Machine-learning estimates, not calculations

{"compound": "FePt (001) [P4/mmm]/TaN (10-11) [P-62m] interface", "method": "ML-predicted r2SCAN+rVV10", "work of separation W_sep [J/m²]": 3.9}
{"compound": "Mo2C (111) (ζ-Fe2N type) covered by Au (001)", "method": "ML-predicted r2SCAN+rVV10", "remark": "this method has passed no lab check, and failed one on pairs that react", "work of separation W_sep [J/m²]": 3}
{"compound": "P63/mmc C(0001) on I41/amd Mg2NF(001)", "method": "ML-predicted r2SCAN+rVV10", "remark": "this method failed a lab check: work of separation", "work of separation W_sep [J/m²]": 0.4}
{"compound": "Cd(0001) on TiO2(101) (rutile structure)", "method": "ML-predicted r2SCAN+rVV10", "remark": "this method failed a lab check: a work of adhesion's change between two substrates", "work of separation W_sep [J/m²]": 0.6}
{"compound": "TiC (110) (rock salt type) covered by Pb (111)", "method": "ML-predicted r2SCAN+rVV10", "remark": "this method has passed no lab check, and failed one on pairs that react", "work of separation W_sep [J/m²]": 2}
{"compound": "Ti-terminated Ti2AlC (0001) (211 MAX type) covered by Sr (111)", "method": "ML-predicted r2SCAN+rVV10", "remark": "this method has passed no lab check, and failed one on pairs that react", "work of separation W_sep [J/m²]": 1.9}
{"compound": "ZrS (001) [P4/nmm]/PdGe (101) [Pnma] interface", "method": "ML-predicted r2SCAN+rVV10", "work of separation W_sep [J/m²]": 0.9}
{"compound": "Pd (111) [Fm-3m]/HfO2 (010) [Pbca] interface", "method": "ML-predicted r2SCAN+rVV10", "remark": "this method failed a lab check: work of separation", "work of separation W_sep [J/m²]": 1.6}